Properties predicted by machine learning for known or invented materials (not first-principles results)

Calculations on N in the Ta matrix (T = 750 K) with ML-DFT (r2SCAN) yield a free energy of segregation to grain boundaries of -1.3 eV.
With ML-DFT (r2SCAN), we obtain for Y in the Cu matrix (T = 400 K) a free energy of segregation to grain boundaries of -1.5 eV.
With ML-DFT (r2SCAN), we obtain for B in the Ti matrix (T = 500 K) a free energy of segregation to grain boundaries of -0.4 eV.
Calculations on Cr in the Rh matrix (T = 800 K) with ML-DFT (r2SCAN) yield a free energy of segregation to grain boundaries of -0.1 eV.
With ML-DFT (r2SCAN), we obtain for Tl in the Cu matrix (T = 900 K) a free energy of segregation to grain boundaries of -0.7 eV.
Calculations on N in the Ru matrix (T = 500 K) with ML-DFT (r2SCAN) yield a free energy of segregation to grain boundaries of -1.2 eV.
Calculations on Li in the Cu matrix (T = 900 K) with ML-DFT (r2SCAN) yield a free energy of segregation to grain boundaries of -0.2 eV.
With ML-DFT (r2SCAN), we obtain for Zn in Co at 700 K a free energy of segregation to grain boundaries of -0.2 eV.
With ML-DFT (r2SCAN), we obtain for Hf in the Cu matrix (T = 400 K) a free energy of segregation to grain boundaries of -0.9 eV.
Calculations on S in the Ru matrix (T = 600 K) with ML-DFT (r2SCAN) yield a free energy of segregation to grain boundaries of -1.7 eV.
With ML-DFT (r2SCAN), we obtain for Zn in the Ir matrix (T = 500 K) a free energy of segregation to grain boundaries of -0.3 eV.
With ML-DFT (r2SCAN), we obtain for Sc in the Cu matrix (T = 550 K) a free energy of segregation to grain boundaries of -0.8 eV.
Calculations on C in the Pt matrix (T = 450 K) with ML-DFT (r2SCAN) yield a free energy of segregation to grain boundaries of -0.4 eV.
Calculations on Zn in the Pd matrix (T = 700 K) with ML-DFT (r2SCAN) yield a free energy of segregation to grain boundaries of -0.1 eV.
With ML-DFT (r2SCAN), we obtain for Zr in the Rh matrix (T = 450 K) a free energy of segregation to grain boundaries of -0.6 eV.
With ML-DFT (r2SCAN), we obtain for Mg in the Ag matrix (T = 600 K) a free energy of segregation to grain boundaries of -0.1 eV.
Calculations on Sc in the Al matrix (T = 650 K) with ML-DFT (r2SCAN) yield a free energy of segregation to grain boundaries of -0.4 eV.
With ML-DFT (r2SCAN), we obtain for Ti in the Mo matrix (T = 800 K) a free energy of segregation to grain boundaries of -0.1 eV.
With ML-DFT (r2SCAN), we obtain for Li in the Ir matrix (T = 600 K) a free energy of segregation to grain boundaries of -0.4 eV.
Calculations on F in the Al matrix (T = 750 K) with ML-DFT (r2SCAN) yield a free energy of segregation to grain boundaries of -0.7 eV.
With ML-DFT (r2SCAN), we obtain for P in the Ni matrix (T = 850 K) a free energy of segregation to grain boundaries of -1.0 eV.
Calculations on N in the Al matrix (T = 650 K) with ML-DFT (r2SCAN) yield a free energy of segregation to grain boundaries of -0.3 eV.
Calculations on B in the Pd matrix (T = 400 K) with ML-DFT (r2SCAN) yield a free energy of segregation to grain boundaries of -0.4 eV.
Calculations on In in the Ru matrix (T = 450 K) with ML-DFT (r2SCAN) yield a free energy of segregation to grain boundaries of -0.7 eV.